# Learned estimates of DFT results for known or invented materials (not calculations)

With ML-HSE06 with spin–orbit coupling, we obtain for GaSb/In0.125Al0.875As0.5625Sb0.4375 on In0.3125Ga0.6875As0.625Sb0.375(001) (remark: this method failed a lab check) a ΔEc (In0.125Al0.875As0.5625Sb0.4375 relative to GaSb) of 0.04 eV.

With ML-HSE06 with spin–orbit coupling, we obtain for the junction between InxGa1−xP (x = 0.125) and AlxGa1−xP (x = 0.125), coherently strained to (001)-oriented Al0.0625Ga0.9375P (remark: this method failed a lab check) a ΔEc (Al0.125Ga0.875P relative to In0.125Ga0.875P) of -0.03 eV.

Calculations on the junction between InP and GaAs1−xSbx (x = 0.3125), coherently strained to (110)-oriented CdS0.6875Se0.3125 with ML-HSE06 with spin–orbit coupling (remark: this method failed a lab check) yield a ΔEc (GaAs0.6875Sb0.3125 relative to InP) of -0.08 eV.

With ML-HSE06 with spin–orbit coupling, we obtain for the junction between InxGa1−xP (x = 0.5) and GaAs1−xPx (x = 0.4375), coherently strained to (001)-oriented Al0.75Ga0.25P (remark: this method failed a lab check) a ΔEc (GaAs0.5625P0.4375 relative to In0.5Ga0.5P) of 0.17 eV.

Calculations on the junction between InxAl1−xP (x = 0.75) and InxGa1−xP (x = 0.625), coherently strained to (001)-oriented In0.75Al0.25P with ML-HSE06 with spin–orbit coupling (remark: this method failed a lab check) yield a ΔEc (In0.625Ga0.375P relative to In0.75Al0.25P) of -0.21 eV.

Calculations on the junction between InxGa1−xP (x = 0.5) and GaAs1−xSbx (x = 0.0625), coherently strained to (001)-oriented GaAs with ML-HSE06 with spin–orbit coupling (remark: this method failed a lab check) yield a ΔEc (GaAs0.9375Sb0.0625 relative to In0.5Ga0.5P) of -0.22 eV.

Calculations on Al0.1875Ga0.8125Sb/In0.4375Ga0.5625P0.4375Sb0.5625 on InP(001) with ML-HSE06 with spin–orbit coupling (remark: this method failed a lab check) yield a ΔEc (In0.4375Ga0.5625P0.4375Sb0.5625 relative to Al0.1875Ga0.8125Sb) of -0.36 eV.

Calculations on Al0.25Ga0.75As0.75P0.25/GaAs0.875Sb0.125 on GaAs(001) with ML-HSE06 with spin–orbit coupling (remark: this method failed a lab check) yield a ΔEc (GaAs0.875Sb0.125 relative to Al0.25Ga0.75As0.75P0.25) of -0.33 eV.

With ML-HSE06 with spin–orbit coupling, we obtain for Hg0.5Zn0.5S/Al0.4375Ga0.5625As0.3125Sb0.6875 on Hg0.25Mg0.75Se(110) (remark: this method failed a lab check) a ΔEc (Al0.4375Ga0.5625As0.3125Sb0.6875 relative to Hg0.5Zn0.5S) of 1.29 eV.

With ML-HSE06 with spin–orbit coupling, we obtain for the junction between Zn0.5Cd0.5S0.8125Te0.1875 and Si1−xGex (x = 0.25), coherently strained to (001)-oriented Si (remark: this method failed a lab check) a ΔEc (Si0.75Ge0.25 relative to Zn0.5Cd0.5S0.8125Te0.1875) of 0.10 eV.

With ML-HSE06 with spin–orbit coupling, we obtain for Si0.65625Ge0.34375/Si0.15625Ge0.84375 on Ge0.96875Sn0.03125(001) (remark: this method failed a lab check) a ΔEc (Si0.15625Ge0.84375 relative to Si0.65625Ge0.34375) of 0.49 eV.

Calculations on the junction between GaAs1−xPx (x = 0.0625) and AlxGa1−xP (x = 0.625), coherently strained to (001)-oriented GaAs with ML-HSE06 with spin–orbit coupling (remark: this method failed a lab check) yield a ΔEc (Al0.625Ga0.375P relative to GaAs0.9375P0.0625) of -0.19 eV.

Calculations on the junction between GaAs1−xSbx (x = 0.5) and InAs1−xPx (x = 0.375), coherently strained to (001)-oriented In0.875Ga0.125P with ML-HSE06 with spin–orbit coupling (remark: this method failed a lab check) yield a ΔEc (InAs0.625P0.375 relative to GaAs0.5Sb0.5) of -0.50 eV.

With ML-HSE06 with spin–orbit coupling, we obtain for the junction between AlAs1−xPx (x = 0.1875) and GaP, coherently strained to (110)-oriented GaAs (remark: this method failed a lab check) a ΔEc (GaP relative to AlAs0.8125P0.1875) of 0.08 eV.

With ML-HSE06 with spin–orbit coupling, we obtain for the junction between InAs1−xPx (x = 0.9375) and GaAs1−xSbx (x = 0.75), coherently strained to (001)-oriented GaSb (remark: this method failed a lab check) a ΔEc (GaAs0.25Sb0.75 relative to InAs0.0625P0.9375) of 0.16 eV.

With ML-HSE06 with spin–orbit coupling, we obtain for the junction between In0.125Ga0.875As0.5625P0.4375 and InxGa1−xAs (x = 0.5625), coherently strained to (001)-oriented InP (remark: this method failed a lab check) a ΔEc (In0.5625Ga0.4375As relative to In0.125Ga0.875As0.5625P0.4375) of -0.37 eV.

With ML-HSE06 with spin–orbit coupling, we obtain for In0.5Ga0.5As0.9375Sb0.0625/Hg0.3125Zn0.6875Se on InP(001) (remark: this method failed a lab check) a ΔEc (Hg0.3125Zn0.6875Se relative to In0.5Ga0.5As0.9375Sb0.0625) of 0.04 eV.

With ML-HSE06 with spin–orbit coupling, we obtain for the junction between In0.125Al0.1875Ga0.6875Sb and GaAs1−xSbx (x = 0.25), coherently strained to (001)-oriented InAs0.5625P0.4375 (remark: this method failed a lab check) a ΔEc (GaAs0.75Sb0.25 relative to In0.125Al0.1875Ga0.6875Sb) of -0.73 eV.

Calculations on the junction between Al0.9375Ga0.0625As0.875P0.125 and In0.3125Al0.6875As0.125P0.875, coherently strained to (001)-oriented In0.625Al0.375As with ML-HSE06 with spin–orbit coupling (remark: this method failed a lab check) yield a ΔEc (In0.3125Al0.6875As0.125P0.875 relative to Al0.9375Ga0.0625As0.875P0.125) of -0.02 eV.

Calculations on the junction between ZnxCd1−xSe (x = 0.3125) and InxAl1−xP (x = 0.5625), coherently strained to (001)-oriented InP with ML-HSE06 with spin–orbit coupling (remark: this method failed a lab check) yield a ΔEc (In0.5625Al0.4375P relative to Zn0.3125Cd0.6875Se) of 0.64 eV.

With ML-HSE06 with spin–orbit coupling, we obtain for the junction between InxGa1−xAs (x = 0.4375) and AlAs1−xPx (x = 0.0625), coherently strained to (001)-oriented AlAs0.375Sb0.625 (remark: this method failed a lab check) a ΔEc (AlAs0.9375P0.0625 relative to In0.4375Ga0.5625As) of 0.62 eV.

Calculations on the junction between In0.9375Ga0.0625As0.6875P0.3125 and ZnxMg1−xSe (x = 0.4375), coherently strained to (001)-oriented InP with ML-HSE06 with spin–orbit coupling (remark: this method failed a lab check) yield a ΔEc (Zn0.4375Mg0.5625Se relative to In0.9375Ga0.0625As0.6875P0.3125) of 0.88 eV.

With ML-HSE06 with spin–orbit coupling, we obtain for the junction between GaAs and In0.375Al0.625As0.9375P0.0625, coherently strained to (001)-oriented InP (remark: this method failed a lab check) a ΔEc (In0.375Al0.625As0.9375P0.0625 relative to GaAs) of 0.49 eV.

Calculations on the junction between CdS1−xSex (x = 0.375) and GaAs1−xSbx (x = 0.8125), coherently strained to (110)-oriented InAs with ML-HSE06 with spin–orbit coupling (remark: this method failed a lab check) yield a ΔEc (GaAs0.1875Sb0.8125 relative to CdS0.625Se0.375) of 0.44 eV.